Predictions of a model fitted to DFT for known or invented materials (not calculations):

Calculations on sodium bismuth scandium selenide (Na3Bi2ScSe6) (space group C2/m, No. 12) with ML-r2SCAN shifted to the HSE06 gap+SOC yield a lowest photon energy with direct absorption coefficient α_dir ≥ 10 μm⁻¹ of 2.09 eV. With ML-DFT (r2SCAN), we obtain for YIn(BO3)2 (space group R-3, No. 148) an average longitudinal optical (LO) phonon energy of 64.8 meV. Calculations on BiF5 (space group C2/m) with ML-r2SCAN+rVV10 yield an estimated direct band gap with SOC of 2.95 eV. Calculations on the junction between SiGe (Ge fraction 0.65625) and Si on AlAs0.8125Sb0.1875(001) with ML-HSE06+SOC yield an estimated energy gap of the second layer of 0.506 eV. With ML-r2SCAN+rVV10 shifted to the HSE06 gap, we obtain for K3HICl (space group C2/m, No. 12) a lowest photon energy with direct absorption coefficient α_dir ≥ 10 μm⁻¹ of 5.28 eV. With ML-r2SCAN+U shifted to the HSE06 gap, we obtain for BaGdFeMoO6 (space group Pc, No. 7) a birefringence (λ = 589 nm) of 0.46. Calculations on the (110) face of trirutile CoSb2O6 with ML-DFT (r2SCAN) yield a position of filled surface states above the valence band edge of 0.75 eV. Calculations on silver iridium oxide (Ag4IrO4) (space group P42/n, No. 86) with ML-hybrid DFT (HSE06) yield a refraction index of 2.56.